Estimates, from a fitted model

Columns: ML-estimated bulk modulus B [GPa]; ML-estimated Debye temperature θ_D [K]; ML-estimated formation enthalpy [eV/atom]; ML-estimated thermal conductivity [W/(m K)]; ML-estimated elastic modulus [GPa]
LiSc0.995Cu0.005SiO4 | 130 707 -3.33 5.1 181
Ca2SiNi9 | 130 403 -0.29 29 162
Co4O | 170 373 -0.34 18 166
BaTmScCuO5 | 130 419 -3.09 2.3 177
Fe2.1S4V0.9 | 53 327 -0.73 2.6 77
C6S | 42 505 0.17 35 81
Ir0.67Ni0.33 | 300 401 0.02 72 405
Y2Zr2O7 | 170 582 -3.84 2.2 233
BaNiGe3 | 74 313 -0.51 27 111
Mg0.25La0.75 | 30 157 -0.10 9 40.2
Ho2Sn4As6C | 60 234 -0.43 4.4 81
Ca3I2Ge2 | 31 228 -1.18 1.5 46.1
AsHO | 15 225 -0.71 2.9 22.2
Mn0.59Fe2.41P | 150 436 -0.42 7.2 203
SnSb2 | 44 200 -0.07 14 58
MgScRhO4 | 170 520 -2.63 7.2 165
Ag11Cd2 | 100 211 -0.03 250 78
Nd0.3Pr0.7CoO2.985 | 170 472 -2.56 3.3 219
Sn5Te4S | 39 194 -0.34 1.1 53
MnHO4 | 18 280 -0.99 3.3 25.2
Nb3Sb5.4Mn1.6 | 100 284 -0.34 6.1 143
Rh2(SeO4)3 | 59 360 -0.75 6.4 93
Y3P (Pm-3n) | 62 285 -0.91 2.0 91
NdSc5 | 50 285 -0.11 11 69